Estimates, from a fitted model

For each compound: ML-estimated static permittivity; ML-estimated thermal conductivity [W/(cm K)]
MgSnNd2O6 (space group P2_1/c, #14): 17.6, 0.0364
TaAs4AgO13: 10.2, 0.0229
Mn2TaZrTbO10: 24.0, 0.0208
LiSi2N2.88As0.12: 9.2, 0.154
ZnGeO3: 13.2, 0.072
NbTiGdO6: 31.4, 0.0237
Cd0.71Zn0.29As2: 16.4, 0.0172
K8CeS6: 8.2, 0.0145